Calculated results with some random noise added

approximate HSE06 run on GaN, mobile interstitial Fe [+1], wurtzite, unpaired electrons: 3 finished: migration barrier (within the (0 0 1) plane) = 0.24 eV
approximate r2SCAN run on polar orthorhombic HfO2, P in interstitial configuration carrying total charge -1 finished: diffusion barrier (along [1 0 0]) = 1.04 eV
approximate r2SCAN run on BAs in F-43m, interstitial Fe atoms with charge 0, zinc-blende, unpaired electrons: 2 finished: migration energy (in all three dimensions) = 1.83 eV
approximate r2SCAN run on HfZrO4 in Pc, Ca migration by the interstitial mechanism, ordered ferroelectric, charge +2 (remark: r2SCAN's barrier changed by +0.34 eV from the smaller supercell to the larger, so it may not be converged in the cell's size) finished: kinetic barrier to long-range diffusion (along [1 0 0]) = 2.37 eV